Machine-learning estimates, not calculations

crystal, functional, remark, result
AuSn(10-10) (P6_3/mmc) with a TiGe2(111) (Fddd) overlayer, ML-r2SCAN+rVV10, -, work of separation per unit area 1.31 J m-2
HoHg(110) (Pm-3m) with an YSi2(11-20) (P6/mmm) overlayer, ML-r2SCAN+rVV10, -, work of separation per unit area 1.88 J m-2
Cu2O(110) (Pn-3m) with a ThRh3(110) (Pm-3m) overlayer, ML-r2SCAN+rVV10, this method failed a lab check: work of separation, work of separation per unit area 3.1 J m-2
P42/nmc ZrO2(100) on C2/c Nb2O5(111), ML-r2SCAN+rVV10, -, work of separation per unit area 1.75 J m-2
interface between Y(0001) and WB(112) (α-MoB structure), ML-r2SCAN+rVV10, "this method has passed no lab check, and failed one on pairs that react", interface separation energy 3.69 J m-2
Co3O4(100) (Fd-3m) with a Sr2Ta2O7(010) (Cmcm) overlayer, ML-r2SCAN+rVV10, -, work of separation per unit area 1.41 J m-2
P41212 SiO2(100) on P21/c Ba3P14(010), ML-r2SCAN+rVV10, -, work of separation per unit area 1.6 J m-2
NaRhO2(10-14) (R-3m) with a W(100) (Im-3m) overlayer, ML-r2SCAN+rVV10, this method failed a lab check: work of separation, work of separation per unit area 4.43 J m-2
K2SnCl6(110) (Fm-3m) with a LiPb(01-12) (R-3m) overlayer, ML-r2SCAN+rVV10, this method failed a lab check: work of separation, work of separation per unit area 0.94 J m-2
Zr3Te(101) (I-4) with an IrSi(010) (Pnma) overlayer, ML-r2SCAN+rVV10, -, work of separation per unit area 3.55 J m-2
Ba3MgNb2O9(01-11) (P-3m1) with a ZrRh3(100) (Pm-3m) overlayer, ML-r2SCAN+rVV10, this method failed a lab check: work of separation, work of separation per unit area 2.65 J m-2
Pm-3m VIr3(111) on Cmcm ScGe2(010), ML-r2SCAN+rVV10, -, work of separation per unit area 3.85 J m-2
Tl(0001) on GeO2(110) (rutile structure), ML-r2SCAN+rVV10, this method failed a lab check: a work of adhesion's change between two substrates, interface separation energy 0.74 J m-2
BaMoO3(100) (Pm-3m) with an YGe(001) (Cmcm) overlayer, ML-r2SCAN+rVV10, -, work of separation per unit area 2.22 J m-2
CaI2(0001) (P-3m1) with a Mo(110) (Im-3m) overlayer, ML-r2SCAN+rVV10, this method failed a lab check: work of separation, work of separation per unit area 0.33 J m-2
SiC2N4(100) (Pn-3m) with a TiC(100) (Fm-3m) overlayer, ML-r2SCAN+rVV10, this method failed a lab check: work of separation, work of separation per unit area 0.88 J m-2
Y3Ge5(010) (Fdd2) with a Mo2C(101) (Pbcn) overlayer, ML-r2SCAN+rVV10, -, work of separation per unit area 3.2 J m-2
Ti2O3(01-12) (R-3c) with an YCu5(10-10) (P6/mmm) overlayer, ML-r2SCAN+rVV10, -, work of separation per unit area 1.99 J m-2
Hf(10-10) (P6_3/mmc) with a ZrRu(100) (Pm-3m) overlayer, ML-r2SCAN+rVV10, -, work of separation per unit area 5.33 J m-2
Pm-3m RuAl(110) on R-3m CaCN2(01-12), ML-r2SCAN+rVV10, this method failed a lab check: work of separation, work of separation per unit area 0.92 J m-2
Co2AlSi2(01-11) (P-3m1) with a HoS(100) (Fm-3m) overlayer, ML-r2SCAN+rVV10, -, work of separation per unit area 1.78 J m-2
ZrTe5(010) (Cmcm) with a SrPd5(10-10) (P6/mmm) overlayer, ML-r2SCAN+rVV10, -, work of separation per unit area 1.46 J m-2
ScAl3(100) (Pm-3m) with a NbSe2(0001) (P6_3/mmc) overlayer, ML-r2SCAN+rVV10, -, work of separation per unit area 1.74 J m-2
LaNbO4(010) (C2/c) with a Rh(110) (Fm-3m) overlayer, ML-r2SCAN+rVV10, this method failed a lab check: work of separation, work of separation per unit area 1.18 J m-2
ZnSb(001) (Pbca) with a CuS(0001) (P6_3/mmc) overlayer, ML-r2SCAN+rVV10, this method failed a lab check: work of separation, work of separation per unit area 0.84 J m-2
Pm-3m LuPd(110) on F-43m CdTe(110), ML-r2SCAN+rVV10, this method failed a lab check: work of separation, work of separation per unit area 1.47 J m-2
Ca2AsI(0001) (R-3m) with a Cu(100) (Fm-3m) overlayer, ML-r2SCAN+rVV10, this method failed a lab check: work of separation, work of separation per unit area 0.4 J m-2
InGaSb2(001) (P-4m2) [zincblende (100)] with a TaB(010) (Cmcm) overlayer, ML-r2SCAN+rVV10, this method failed a lab check: work of separation, work of separation per unit area 3.13 J m-2
Fm-3m Co(111) on I4/mmm TiAl3(001), ML-r2SCAN+rVV10, -, work of separation per unit area 4.17 J m-2
HgCdTe2(001) (P-4m2) [zincblende (100)] with a ZrIr3(100) (Pm-3m) overlayer, ML-r2SCAN+rVV10, this method failed a lab check: work of separation, work of separation per unit area 2.49 J m-2
Pt2Si(112) (I4/mmm) with an YSi2(103) (I4_1/amd) overlayer, ML-r2SCAN+rVV10, -, work of separation per unit area 2.49 J m-2
SrTiO3(110) (Pm-3m) with a HoTl(100) (Pm-3m) overlayer, ML-r2SCAN+rVV10, this method failed a lab check: work of separation, work of separation per unit area 2.19 J m-2